Machine-learning estimates, not calculations

compound  theory  remark  ideal work of separation [J/m2]
Pnma TiB(001) on P63/mmc Lu(0001)  estimated r2SCAN+rVV10  -  4.13
R-3m NaInS2(10-14) on R-3m Ba2PCl(01-12)  estimated r2SCAN+rVV10  -  0.46
MgCu2-type ScNi₂(111)/body-centered cubic V(110)  estimated r2SCAN+rVV10  -  5.07
cubic YB₆(111)/face-centered cubic Au(111)  estimated r2SCAN+rVV10  -  1.97
B2 PrHg(110)/orthorhombic RuSb₂(110)  estimated r2SCAN+rVV10  this method failed a lab check: work of separation  1.77
trigonal HfSe₂(0001)/rhombohedral NaNO₃(0001)  estimated r2SCAN+rVV10  -  0.18
hexagonal SrAg₅(0001)/rhombohedral Bi₃Se₄(0001)  estimated r2SCAN+rVV10  -  1.12
Chevrel-phase Mo₃Te₄(01-12)/cubic Ge(110)  estimated r2SCAN+rVV10  this method failed a lab check: work of separation  0.84
trigonal Pd₃P₂S₈(0001)/trigonal CaI₂(0001)  estimated r2SCAN+rVV10  -  0.11
tetragonal K₂PtCl₄(201)/orthorhombic InPO₄(010)  estimated r2SCAN+rVV10  -  0.85
Y(0001)/Ca-terminated CaSnO₃(010)  estimated r2SCAN+rVV10  this method failed a lab check: a work of adhesion's change between two substrates  1.76
Ti(0001)/Mg-terminated MgB₂(0001)  estimated r2SCAN+rVV10  this method has passed no lab check, and failed one on pairs that react  2.72